Properties predicted by machine learning for known or invented materials:

[ML-r2SCAN+rVV10 and r2SCAN] C8H8F6N2O4S2 (No. 9): mean longitudinal polar phonon = 49 meV
[ML-r2SCAN+rVV10 and r2SCAN] AuSrBaSb (No. 216): mean longitudinal polar phonon = 16 meV
[ML-DFT-r2SCAN] MoZrSrO6 (No. 163): mean longitudinal polar phonon = 65 meV
[ML-DFT-r2SCAN] Sr2Gd2O2Se3 (C2/m): mean longitudinal polar phonon = 33 meV
[ML-r2SCAN+rVV10 and r2SCAN] YBi3Se6 (No. 148): mean longitudinal polar phonon = 21 meV
[ML-r2SCAN+rVV10 and r2SCAN] Al2Te3 (Cc): mean longitudinal polar phonon = 30 meV
[ML-r2SCAN+rVV10 and r2SCAN] Ra4Cr4Se5S5 (R-3m): mean longitudinal polar phonon = 22 meV
[ML-DFT-r2SCAN] Bi2PrO4At (No. 123): mean longitudinal polar phonon = 38 meV
[ML-DFT-r2SCAN] Ca2Mg3ZrO7 (Cmmm): mean longitudinal polar phonon = 71 meV
[ML-DFT-r2SCAN] InBiSr2O6 (No. 14): mean longitudinal polar phonon = 53 meV
[ML-DFT-r2SCAN] BiCo4Cd2PaO10 (No. 2): mean longitudinal polar phonon = 50 meV
[ML-r2SCAN+rVV10 and r2SCAN] GaLiCl4 (No. 19): mean longitudinal polar phonon = 31 meV
[ML-DFT-r2SCAN] Ga2CuAgSe4 (No. 82): mean longitudinal polar phonon = 28 meV
[ML-DFT-r2SCAN] pyrochlore Zr2Sm2O7: mean longitudinal polar phonon = 67 meV
[ML-r2SCAN+rVV10 and r2SCAN] W3Se2S4 (P3m1): mean longitudinal polar phonon = 37 meV
[ML-DFT-r2SCAN] Mo2InKO8 (No. 164): mean longitudinal polar phonon = 44 meV
[ML-DFT-r2SCAN] InAlCa3P4 (No. 14): mean longitudinal polar phonon = 35 meV
[ML-DFT-r2SCAN] Nb2NaRbO6 (No. 15): mean longitudinal polar phonon = 60 meV
[ML-DFT-r2SCAN] InSc2Na3S6 (No. 12): mean longitudinal polar phonon = 40 meV
[ML-DFT-r2SCAN] AgLaZrS4 (Imma): mean longitudinal polar phonon = 32 meV
[ML-DFT-r2SCAN] LaYO3 (No. 15): mean longitudinal polar phonon = 63 meV
[ML-r2SCAN+rVV10 and r2SCAN] FeAuAl2Te4 (I-4): mean longitudinal polar phonon = 25 meV
[ML-DFT-r2SCAN] CaSiF6 (Fm-3m): mean longitudinal polar phonon = 65 meV